Estimated by a model fitted to DFT

At the ML-predicted r2SCAN+rVV10 level, Fm-3m Pt(100) on I4/mmm Ca4P2O(001) (remark: this method failed a lab check: work of separation) shows a W_sep of 2.51 J/m².
At the ML-predicted r2SCAN+rVV10 level, P63/mmc Ti3Al(0001) on Fm-3m Na2O(111) (remark: this method failed a lab check: work of separation) shows a W_sep of 0.55 J/m².
According to ML-predicted r2SCAN+rVV10, an orthorhombic Ru4Si3 (001)/C54 RuAl2 (101) stack (remark: this method failed a lab check: work of separation) has a W_sep of 3.73 J/m².
According to ML-predicted r2SCAN+rVV10, a rhombohedral CuGaO2 (01-12)/cubic GeTe (100) stack has a W_sep of 0.56 J/m².
At the ML-predicted r2SCAN+rVV10 level, CuAu(101) on NaTaO3(120) (orthorhombic perovskite structure) (remark: this method failed a lab check: a work of adhesion's change between two substrates) shows a W_sep of 0.55 J/m².
At the ML-predicted r2SCAN+rVV10 level, a tetragonal Mo5Ge3 (110)/TiSi2 (010) [Fddd] stack shows a W_sep of 3.69 J/m².
According to ML-predicted r2SCAN+rVV10, the interface between Cu (001) and Mg-ended aluminium diboride-type MgB2 (0001) (remark: this method has passed no lab check, and failed one on pairs that react) has a W_sep of 2.87 J/m².
According to ML-predicted r2SCAN+rVV10, a rhombohedral Pt2Te3 (0001)/tetragonal Nb5Se4 (110) stack has a W_sep of 0.55 J/m².
At the ML-predicted r2SCAN+rVV10 level, a monoclinic Ni5Ge3 (100)/cubic TlBr (110) stack (remark: this method failed a lab check: work of separation) shows a W_sep of 1 J/m².
At the ML-predicted r2SCAN+rVV10 level, a cubic LaPt2 (111)/cubic ScPd3 (100) stack shows a W_sep of 3.14 J/m².
According to ML-predicted r2SCAN+rVV10, an orthorhombic Sb2Se3 (100)/tetragonal AlGaAs2 (112) [zincblende (110)] stack has a W_sep of 0.4 J/m².
According to ML-predicted r2SCAN+rVV10, the interface between CuZn (110) and rock salt-type TiC (110) (remark: this method has passed no lab check, and failed one on pairs that react) has a W_sep of 3.31 J/m².
At the ML-predicted r2SCAN+rVV10 level, an α-W (111)/cubic ZrN (100) stack shows a W_sep of 2.99 J/m².
According to ML-predicted r2SCAN+rVV10, a L12 Ni3Si (111)/cubic ScAl3 (111) stack has a W_sep of 3.54 J/m².
At the ML-predicted r2SCAN+rVV10 level, a cubic NaBr (100)/α-SrBr2 (001) stack shows a W_sep of 0.27 J/m².
At the ML-predicted r2SCAN+rVV10 level, a hexagonal Re (0001)/tetragonal TaRu (101) stack shows a W_sep of 5.19 J/m².
According to ML-predicted r2SCAN+rVV10, a tetragonal FePt (001)/cubic Laves phase HfMo2 (111) stack has a W_sep of 5.22 J/m².
At the ML-predicted r2SCAN+rVV10 level, a cubic LaMg2 (100)/B2 SmRh (110) stack shows a W_sep of 2.14 J/m².
According to ML-predicted r2SCAN+rVV10, a monoclinic MoO2 (10-1)/trigonal SiO2 (10-10) stack (remark: this method failed a lab check: work of separation) has a W_sep of 3.17 J/m².
At the ML-predicted r2SCAN+rVV10 level, an anti-Ruddlesden-Popper Na4OI2 (001)/cubic C (111) stack shows a W_sep of 0.38 J/m².
At the ML-predicted r2SCAN+rVV10 level, Fm-3m LaSe(100) on Fm-3m VN(100) shows a W_sep of 1.4 J/m².
According to ML-predicted r2SCAN+rVV10, the interface between Ir (001) and CuAl2-type Ta2Si (112) (remark: this method has passed no lab check, and failed one on pairs that react) has a W_sep of 5.62 J/m².
According to ML-predicted r2SCAN+rVV10, a trigonal Ti3O (10-10)/hexagonal Pt2B (0001) stack has a W_sep of 4.3 J/m².
At the ML-predicted r2SCAN+rVV10 level, Pnma TiB(001) on Pm-3n Cr3Si(100) shows a W_sep of 4.85 J/m².